* Ba3La2Mg3Zn2In2 in C2/m, (10-1) surface: ML-RPBE DFT (RPBE) adsorption energy for O* -2.3 eV
* (01-12) Cu5CoSe7 surface in R-3m: ML-r2SCAN meta-GGA O adsorption energy (r2SCAN) 1.8 eV
* Sc3B4PtC in I4/mmm, (001) surface: ML-RPBE DFT (RPBE) adsorption energy for H* -0.4 eV
* (110) TcPaCa2Ge7 surface in C2221: an ML model of the study of adsorption in HSE06+D4 (starting from r²SCAN's structures) HSE06+D4 adsorption energy of hydrogen -0.4 eV
* (111) Ni4ZrGe surface in F-43m: ML-RPBE CO adsorption energy (RPBE) -1.4 eV
* (11-21) Hg3Ag2Th3 surface in P-62m: ML-RPBE OH adsorption energy (RPBE) -1.9 eV
* (11-1) Nb2NiCa2O8 surface in C2/c: an ML model of the study of adsorption in HSE06+D4 (starting from r²SCAN's structures) CO adsorption energy (HSE06+D4) -0.6 eV
* Hf25Si48 in P-31m, (0001) surface: ML-r2SCAN meta-GGA F adsorption energy (r2SCAN) -1.2 eV